MgMnSe2 [R-3m], magnesium on the selenium site (MgSe)
functional: ML-DD-RSH-CAM
remark: further charges may be stable
transition level ε(0/+) measured from the VBM: 2.01 eV